Estimates for ideal, clean interfaces

crystal  theory  remark  work of separation W_sep [J m⁻²]
CuGaS2(101)/cubic CdS(110) interface  ML-r²SCAN+rVV10  -  0.77
Al(111)/YPt3(100) interface  ML-r²SCAN+rVV10  -  4.49
VNi3(101)/LaCd(110) interface  ML-r²SCAN+rVV10  -  3.52
hexagonal BN(0001)/K2PtCl6(111) interface  ML-r²SCAN+rVV10  -  0.27
W2C(010)/trigonal SiO2(10-10) interface  ML-r²SCAN+rVV10  this method failed a lab check: work of separation  3.74
Pd7Se4(010)/CdZnTe2(112) [zincblende (110)] interface  ML-r²SCAN+rVV10  this method failed a lab check: work of separation  1
ZrTe2(0001)/Ni3Sn4(100) interface  ML-r²SCAN+rVV10  -  1.19
Al(111)/Sr4P2O(101) interface  ML-r²SCAN+rVV10  this method failed a lab check: work of separation  1.07
Cs(100)/Re(0001) interface  ML-r²SCAN+rVV10  -  0.91
Nb3Te(110)/CdZnTe2(112) [zincblende (110)] interface  ML-r²SCAN+rVV10  this method failed a lab check: work of separation  2.09
InP(110)/B6P(10-11) interface  ML-r²SCAN+rVV10  -  2.28
P63/mmc Nd(0001) on Pnnm RuAs2(001)  ML-r²SCAN+rVV10  this method failed a lab check: work of separation  3.27